Properties predicted by machine learning for possibly hypothetical materials.

Task: estimate the ML-r2SCAN+rVV10 result for a Bi2Se3(0001) [R-3m]/BaPdS2(110) [Cmcm] stack.
Answer: interface dipole Δ 1.2 eV

Q: What does ML-r2SCAN+rVV10 give for a BaMg2Bi2(10-11) [P-3m1]/CoAsS(120) [Pca21] stack?
A: The interface dipole Δ is -1.4 eV.